Surrogate-model predictions

Im-3m Ta (100)/P2_1/c Ag2SiS3 (001) stack / ML-estimated r2SCAN+rVV10 (remark: this method failed a lab check: work of separation) / interfacial work of separation: 2.9 J m-2
Pm-3m TmAu(110) on P3121 GeO2(10-11) / ML-estimated r2SCAN+rVV10 (remark: this method failed a lab check: work of separation) / interfacial work of separation: 3.02 J m-2
Cmc2_1 BaMgF4 (010)/F-43m BeSe (110) stack / ML-estimated r2SCAN+rVV10 / interfacial work of separation: 0.42 J m-2
Fd-3m YRh2 (100)/Pm-3m Sr3SnO (100) stack / ML-estimated r2SCAN+rVV10 / interfacial work of separation: 2.52 J m-2
R-3m RbTbS2 (10-14)/P6_3/mmc SrAgP (10-10) stack / ML-estimated r2SCAN+rVV10 / interfacial work of separation: 0.7 J m-2
I4/mmm In (110)/P-3m1 Ni2In3 (01-11) stack / ML-estimated r2SCAN+rVV10 / interfacial work of separation: 1.61 J m-2
Pnma BaI2 (001)/R-3m La2GeI2 (0001) stack / ML-estimated r2SCAN+rVV10 / interfacial work of separation: 0.16 J m-2
P4_12_12 TeO2 (100)/P2/c ScTaO4 (010) stack / ML-estimated r2SCAN+rVV10 / interfacial work of separation: 0.68 J m-2